# Output of a DFT surrogate for materials that may not exist (not first-principles results)

| compound | symmetry | case | functional | remark | result |
|---|---|---|---|---|---|
| AgTa(AsO4)2 | P-3m1 | - | ML-r²SCAN | - | energy of the next conduction band above the lowest one 0.32 eV |
| La₂TiNi₃Si₄ | No. 12 | - | ML-r²SCAN | - | stiffness coefficient c11 206 GPa |
| Ca₉Ta₈Cu₁₅Pd₃ | No. 12 | - | ML-r²SCAN | - | theoretical density 7.79 g/cc |
| Ge₃B₇O₁₃Cl | No. 161 | - | ML-r²SCAN+U | - | vib. free energy (50 K) 111.6 meV atom⁻¹ |
| Sr₃CrO₆ | No. 176 | - | ML-r²SCAN | - | upper limit of the phonon spectrum 874 cm⁻¹ |
| SrCa₂RuH₈ | No. 2 | - | ML-HSE | - | predicted smallest direct gap 3.28 eV |
| Ca₂AgBiS₄ | No. 42 | lanthanum dopant on a calcium site (LaCa) | ML-HSE | further charges may be stable | E_CBM - E(+/0) 0.00 eV |
| AcTe₃ | No. 63 | - | ML-rev-vdW-DF2 | - | theoretical density 7.32 g/cc |
| Na3Sb | P63/mmc | - | ML-HSE | - | predicted smallest direct gap 1.01 eV |
| YNpO₄ | No. 123 | - | ML-HSE | - | predicted smallest direct gap 2.29 eV |
| Cu2TaGa | P63/mmc | - | ML-r²SCAN | - | R at λ = 450 nm 51.7 % |
| FrDyHgSe₃ | No. 63 | - | ML-r²SCAN+rVV10 and r²SCAN | - | electron Fröhlich parameter α_e 1.28 |